These calculated values have been blurred a little, so none is exact

Formula & Symmetry & Case & Method & Remark & Trap level E$_t$ − E$_v$ (4-/2-) [eV] \\
\hline
monoclinic HfO2 & P21/c & Ba on Hf's site next to Mg on Hf's site & approximate DFT-HSE06 & the host may rearrange around Ba_Hf–Mg_Hf(-2) & 2.5 \\